Estimates from a network trained on simulations for known or invented materials (not calculations):

ML-r²SCAN run on amorphous Y–Sr (79 at.% Y and 21 at.% Sr) (remark: a learned potential made the glass) finished: gravimetric density = 4.12 g/cm^3
ML-r2SCAN+rVV10 run on amorphous LaHfZrLuOx (La:Hf:Zr:Lu = 49:25:15:11) (remark: a learned potential made the glass) finished: gravimetric density = 7.16 g/cm^3
ML-r²SCAN run on amorphous Cu–Y–Co (72 at.% Cu, 18 at.% Y and 10 at.% Co) (remark: a learned potential made the glass) finished: gravimetric density = 7.62 g/cm^3
ML-r2SCAN+rVV10 run on amorphous SiWSrBiOx (Si:W:Sr:Bi = 56:23:11:10) (remark: a learned potential made the glass) finished: gravimetric density = 4.12 g/cm^3
ML-r2SCAN+rVV10 run on amorphous Ge-Ca-O-N (cation ratio Ge:Ca = 81:19, N/(N+O) = 0.43) (remark: a learned potential made the glass) finished: gravimetric density = 4.38 g/cm^3
ML-r²SCAN run on amorphous Co–Hf–B (46 at.% Co, 24 at.% Hf and 30 at.% B) (remark: a learned potential made the glass) finished: gravimetric density = 10.64 g/cm^3
ML-r2SCAN+rVV10 run on amorphous YHfLaPOx (Y:Hf:La:P = 45:24:22:9) (remark: a learned potential made the glass) finished: gravimetric density = 6.22 g/cm^3
ML-r²SCAN run on amorphous Co–Zr–C (56 at.% Co, 11 at.% Zr and 33 at.% C) (remark: a learned potential made the glass) finished: gravimetric density = 7.63 g/cm^3
ML-r2SCAN+rVV10 run on amorphous Si81Al19 oxynitride with 66% N (remark: a learned potential made the glass) finished: gravimetric density = 2.93 g/cm^3
ML-r2SCAN+rVV10 run on amorphous Si-Al-O-N (cation ratio Si:Al = 83:17, N/(N+O) = 0.3) (remark: a learned potential made the glass) finished: gravimetric density = 2.63 g/cm^3
ML-r2SCAN+rVV10 run on amorphous Ta–Te–S (25 at.% Ta, 40 at.% Te and 35 at.% S) (remark: a learned potential made the glass) finished: gravimetric density = 6.33 g/cm^3
ML-r2SCAN+rVV10 run on amorphous Ge–Te–Se (49 at.% Ge, 16 at.% Te and 35 at.% Se) (remark: a learned potential made the glass) finished: gravimetric density = 5.02 g/cm^3
ML-r2SCAN+rVV10 run on amorphous TeLaBSiOx (Te:La:B:Si = 58:27:8:7) (remark: a learned potential made the glass) finished: gravimetric density = 5.34 g/cm^3
ML-r²SCAN run on amorphous Ta–Cu (77 at.% Ta and 23 at.% Cu) (remark: a learned potential made the glass) finished: gravimetric density = 15.11 g/cm^3
ML-r²SCAN run on amorphous Pt–Si–B (87 at.% Pt, 4 at.% Si and 9 at.% B) (remark: a learned potential made the glass) finished: gravimetric density = 14.12 g/cm^3
ML-r2SCAN+rVV10 run on amorphous TaBaOx (Ta:Ba = 68:32) (remark: a learned potential made the glass) finished: gravimetric density = 6.99 g/cm^3